Estimated by a model fitted to DFT

With ML-estimated HSE, we obtain for diffusion of interstitial Au in diamond-cubic germanium (+1 charge state) a migration barrier of 0.18 eV.
With estimated r²SCAN, we obtain for diffusion of interstitial Br in zinc blende ZnTe (-1 charge state) a migration barrier of 0.92 eV.
With ML-estimated r²SCAN, we obtain for V_Si-mediated W_Si diffusion in diamond-cubic silicon (neutral) a migration barrier of 2.23 eV.
Calculations on diffusion of interstitial Ta in bixbyite indium(III) oxide (+3 charge state) with ML-HSE yield a migration barrier of 1.71 eV.
Calculations on V_Sn-mediated Fe_Sn diffusion in rutile stannic oxide (-3 charge state) with estimated r²SCAN yield a migration barrier of 2.82 eV.
With ML-HSE, we obtain for P migration by the interstitial mechanism in HfO2 (P21/c) (monoclinic, charge +1) a migration barrier of 2.38 eV.
With ML-r²SCAN, we obtain for diffusion of interstitial Co in zinc blende boron nitride (+1 charge state) a migration barrier of 1.6 eV.
Calculations on V_Si-mediated Co_Si diffusion in fluorite-type nickel disilicide with surrogate r²SCAN yield a migration barrier of 1.82 eV.
Calculations on diffusion of interstitial Mn in α-quartz germania (+3 charge state) with surrogate r²SCAN yield a migration barrier of 0.36 eV.
With ML-predicted r²SCAN, we obtain for diffusion of interstitial B in wurtzite aluminum nitride (+1 charge state) a migration barrier of 1.25 eV.
Calculations on diffusion of interstitial Mn in zinc blende indium(III) phosphide (+1 charge state) with ML-estimated HSE yield a migration barrier of 0.68 eV.
Calculations on Cr migration by the interstitial mechanism in SiGe (F-43m) (ordered zinc-blende, charge +2) with ML-predicted HSE yield a migration barrier of 0.79 eV.
With ML-estimated HSE, we obtain for diffusion of interstitial Co in 4H-silicon carbide (+1 charge state) a migration barrier of 2.2 eV.
With ML-r²SCAN, we obtain for diffusion of interstitial Ti in zinc blende ZnS (+2 charge state) a migration barrier of 1.2 eV.
Calculations on Mo migration by the interstitial mechanism in LaAlO3 (R-3c) (rhombohedral, charge 0) with ML-predicted r²SCAN yield a migration barrier of 1.49 eV.
Calculations on diffusion of interstitial Pd in anatase titania (+4 charge state) with ML-estimated r²SCAN yield a migration barrier of 1.68 eV.
With estimated r²SCAN, we obtain for diffusion of interstitial W in zinc blende gallium(III) arsenide (+2 charge state) a migration barrier of 1.26 eV.
Calculations on N migration by the vacancy mechanism in ZrO2 (P42/nmc) (tetragonal, on O's site, paired with a vacancy of O, charge +1) with surrogate HSE yield a migration barrier of 1.19 eV.
With ML-r²SCAN, we obtain for diffusion of interstitial P in zinc blende aluminum arsenide (+1 charge state) a migration barrier of 0.84 eV.
With surrogate HSE, we obtain for diffusion of interstitial Ta in zinc blende cadmium telluride (neutral) a migration barrier of 1.14 eV.
With ML-predicted HSE, we obtain for Be migration by the vacancy mechanism in CaF2 (Fm-3m) (fluorite-type, on Ca's site, paired with a vacancy of Ca, charge -2) a migration barrier of 1.4 eV.
Calculations on diffusion of interstitial Pd in bulk 2H-tungsten disulphide (+1 charge state) with surrogate HSE yield a migration barrier of 0.67 eV.
Calculations on V_B-mediated Zr_B diffusion in zinc blende boron arsenide (-2 charge state) with surrogate HSE yield a migration barrier of 3.91 eV.
With ML-predicted HSE, we obtain for Pt migration by the interstitial mechanism in MgO (Fm-3m) (rock-salt, charge +1) a migration barrier of 0.71 eV.
Calculations on V_Ga-mediated Ta_Ga diffusion in zinc blende gallium antimonide (-2 charge state) with ML-predicted r²SCAN yield a migration barrier of 1.8 eV.
Calculations on diffusion of interstitial Ag in rhombohedral lithium tantalate (neutral) with estimated r²SCAN yield a migration barrier of 1.28 eV.
Calculations on V_O-mediated I_O diffusion in zircon-type ZrSiO4 (+1 charge state) with surrogate r²SCAN yield a migration barrier of 4.27 eV.
Calculations on diffusion of interstitial vanadium in bulk 2H-tungsten diselenide (+1 charge state) with ML-estimated r²SCAN yield a migration barrier of 1.18 eV.
With ML-r²SCAN, we obtain for Ni migration by the interstitial mechanism in SrTiO3 (I4/mcm) (tetragonal, charge +1) a migration barrier of 1.66 eV.
With ML-predicted r²SCAN, we obtain for V_Ru-mediated B_Ru diffusion in hcp ruthenium metal a migration barrier of 1.6 eV.
Calculations on Sc migration by the vacancy mechanism in TiN (Fm-3m) (rock-salt, on N's site, paired with a vacancy of N) with ML-r²SCAN yield a migration barrier of 3.79 eV.
With surrogate r²SCAN, we obtain for V_Ni-mediated I_Ni diffusion in fcc nickel a migration barrier of 1.37 eV.